Formula	Space group	Case	Functional	Remark	Result
film of crystalline Zr₃MoN₄ on a-ZrO₂, with 2 interfacial O atoms per nm²	-	-	ML-DFT (r2SCAN)	a learned potential made the glass; this method failed a lab check	effective work function 3.82 eV
amorphous SiO₂/HfO₂ gate stack with 75% Lu–25% Sn oxide dipole layer	-	-	ML-DFT (r2SCAN)	a learned potential made the glass; this method failed a lab check; the HfO2 is largely crystalline	threshold shift -0.201 V
HfMn₄C₄	I4/m	-	ML-DFT (r2SCAN)	-	shear modulus 100 GPa
K2BaP4O12	I-4	interstitial O	ML-hybrid DFT (HSE06)	further charges may be stable	transition level above valence band (0/-1) 2.97 eV